## ErH2 on ZnO(10-10)
ML-r²SCAN with HSE06 band edges results
remark: this method failed a lab check; 4f levels left out
n-type barrier height: -0.26 eV